Values estimated by a neural network for possibly hypothetical materials (not simulated directly):

[ML-r2SCAN] CoCu(101) surface (space group #51): γ_surf = 2.0 J/m2
[ML-r2SCAN] Lu2ReC2 (space group #62): formation energy per atom = -0.6 eV atom⁻¹